Estimates for ideal, clean interfaces

{"compound": "Fm-3m YH2(111) on Pnnm CrB4(001)", "method": "surrogate r2SCAN+rVV10", "work of separation [J m-2]": 2.5}
{"compound": "InSb(110)/K2Se(110) stack", "method": "surrogate r2SCAN+rVV10", "work of separation [J m-2]": 0.4}
{"compound": "AlB2-type YSi2(10-10)/Ru5Si3(010) stack", "method": "surrogate r2SCAN+rVV10", "work of separation [J m-2]": 4}
{"compound": "hexagonal NbN(10-11)/KF(100) stack", "method": "surrogate r2SCAN+rVV10", "remark": "this method failed a lab check: work of separation", "work of separation [J m-2]": 0.8}